Surrogate-model predictions for materials that may not exist.

ML-r²SCAN predicts that Ge2Rh3 (No. 71) has a states at Fermi level of 0.487 per eV per atom. ML-r²SCAN predicts that TaNbTi4Sr5NaN12 (No. 99) has a states at Fermi level of 0.111 per eV per atom. ML-r²SCAN gives Pd2Cu3 (R-3m) a lowest plasma frequency of 5.45 eV. ML-r²SCAN gives Zn2InNi (No. 123) an absorption of a small sphere in water (400 to 700 nm) of 12.6 μm²/μm³. ML-r²SCAN+U and HSE06 predicts that CeSiBS5 (No. 144) has a size of hydrostatic d of 3.82 pC/N. ML-r²SCAN shifted to the HSE06 gap gives Fe3LiRb2F12 (No. 166) a birefringence at 589 nm of 0.042. ML-r²SCAN predicts that HfYSi (No. 129) has a net moment of 0.006 μB/atom. ML-r²SCAN with HSE06 band edges predicts that a vacancy on the sulfur sublattice in Ga2SiS (No. 122) (at the defect's most favorable μ limit) (remark: further charges may be stable) has a formation energy with Fermi level at valence band top (charge 0) of 1.96 eV. ML-r²SCAN gives HfSc3N4 (No. 12) a density of 6.65 g/cm³. ML-r²SCAN with spin–orbit coupling predicts that KCs2AsBr6 (No. 225) has a r2SCAN gap with the coupling of 2.97 eV. ML-r²SCAN predicts that CaKP (No. 62) has a density of 2.07 g/cm³. ML-r²SCAN+rVV10 predicts that OsAg2Cl6 (No. 2) has a Curie Weiss temperature of -41 K. ML-r²SCAN+rVV10 shifted to the HSE06 gap predicts that Sn2TeI2 (No. 62) has a refractive index at long wavelengths of 3.28. ML-r²SCAN+rVV10 and r²SCAN gives HgAg2SiTe2Se2 (No. 5) an elastic constant (C44) of 15.5 GPa. ML-r²SCAN with spin–orbit coupling predicts that Nd3YGe2Mo2O16 (P4/m) (remark: 4f levels left out) has a r2SCAN gap with the coupling of 3.04 eV. ML-r²SCAN+U and HSE06 gives Mo3Sr2O8 (No. 186) a size of hydrostatic d of 1.07 pC/N. ML-r²SCAN gives Fe2Al8TbSi2 (No. 139) (remark: 4f moments left out) a size of the spin polarisation at Fermi level of 0.5 %. ML-r²SCAN+rVV10 shifted to the HSE06 gap predicts that Zr3H13C10Br6N3 (No. 14) has an estimated onset above band gap of 0.064 eV. ML-HSE06 gives DyNaP4O12 (No. 15) a reflectance below the gap of 0.0520. ML-r²SCAN predicts that AgIrF6 (Pmc21) has a cohesive energy with spin-orbit coupling of 3.42 eV/atom. ML-r²SCAN+U predicts that Fe3GaSb2P6S24 (No. 146) has an estimated least direct gap of 1.00 eV. ML-r²SCAN+U+rVV10 shifted to the HSE06 gap gives SrMnO2I (Cmcm) a refractive index at 589 nm (along c) of 2.13. ML-DD-r²SCANH with spin-orbit coupling predicts that B2SeS2 (No. 5) has an excess of the least direct gap over the band gap by DD-r2SCANH of 0.261 eV. ML-r²SCAN+U+rVV10 gives Ni5Be2YO9 (No. 59) an estimated least direct gap of 0.54 eV.